All values below are estimates from a machine-learned model of what the named method would give, not calculations or measurements. Some random noise has been added.

For N on Ge's site next to interstitial Zr in zinc-blende SiGe (F-43m, an ordered alloy), the E_bind for neutral pair from neutral constituents (energy cost of separating the pair) expected from ML-HSE06 is 2.4 eV.
For the E_bind (neutral defects, energy cost of separating the pair) of Tiᵢ–P_O in ZnO (zinc oxide), ML-HSE06 yields 2.5 eV.
With exchange and correlation described by ML-r²SCAN, the solute segregation energy (energy with the dopant at its preferred interface site less that with it in the semiconductor) for the Na_i defect at the interface of Nb$_3$Au$_2$ (relaxed from COD 1510447) on SiGe (110) (remark: an idealized interface) is -1.2 eV.
The ML-r2SCAN+rVV10 prediction for the work of separation after relaxation of the Be (0001)/YB$_2$ (10-11) junction incorporating 12.7 atoms of Ti per square nanometre (remark: this method has passed no lab check, and failed one on pairs that react) is 3.73 J/m2.
Evaluating the film-substrate work of separation (including relaxation, with the impurity remaining on the surface where it is more stable) for Al (001) in contact with ReB$_2$ (10-10) across an interface containing a sheet density of 6.2e14 Zr atoms per cm² (remark: this method has passed no lab check, and failed one on pairs that react) with ML-r2SCAN+rVV10 gives 3.9 J/m2.
With the ML-HSE06 functional, the binding energy (positive if they attract) (between neutral defects) for Sn on Ge's site next to interstitial Hf in zinc-blende SiGe (F-43m, an ordered alloy) works out to about 0.6 eV.
We consider Al_Si-Na_i in zinc-blende GeSi (ordered mixed crystal), for which the ML-HSE06 E_bind (isolated defects minus complex) for neutral defects is 1.6 eV.
For reference, the ML-r²SCAN segregation energy (energy change on moving the dopant from inside the semiconductor to its most stable interface site) for a single Au interstitial at the interface of Re (hcp) on SiGe (110) (remark: an idealized interface) is about -1.7 eV.
Question: For the Li_i defect held at the In3V cluster in diamond cubic Si (Fd-3m, #227), what is the neutral-interstitial binding energy in ML-HSE06? Answer: about 0.8 eV.
Next is Se occupying one Si site at the interface that SiGe$_3$ (001) forms with a-Tm$_{0.7}$Al$_{0.3}$O$_{0.91}$N$_{0.39}$ (remark: an idealized interface; a learned potential made the glass), where ML-r²SCAN puts the interfacial dopant segregation energy at about -2.5 eV.
What does ML-r²SCAN give for the impurity-modified work of separation of Ir (111) on baddeleyite-structured HfO$_2$ (111) with a sheet density of 1.1e15 O atoms per cm² where the two meet (remark: not checked against measurements)? 0.3 J/m2.
Q: What is the ML-r2SCAN+rVV10 interfacial work of separation for the Cd (0001)/ReB$_2$ (10-10) junction incorporating H at an areal density of 5.6 nm^-2 (remark: this method has passed no lab check, and failed one on pairs that react)? A: about 1.6 J/m2.
Density functional theory with ML-r²SCAN puts the interface segregation energy (referenced to the dopant inside the semiconductor, negative if the best interface site attracts it) for one C atom in place of a host Si atom at the interface between Ga (α-gallium) and Si (111) (remark: an idealized interface) at about -0.1 eV.
We consider a defect pair of As on the O site and As on the O site in wurtzite zinc(II) oxide, for which the ML-HSE06 binding energy (positive if they attract) (between neutral defects) is 0.9 eV.
Going by ML-HSE06, the E<sub>bind</sub> for neutral pair from neutral constituents (> 0 is attractive) for a defect pair of fluorine on the tellurium site and a gold interstitial (F<sub>Te</sub>–Au<sub>i</sub>) in zinc telluride ZnTe should be 1.51 eV.
With exchange and correlation described by ML-HSE06, the binding energy (positive if they attract) (between neutral defects) for the vacancy–Br complex (V_B–Br_N) in c-boron nitride is 8.44 eV.
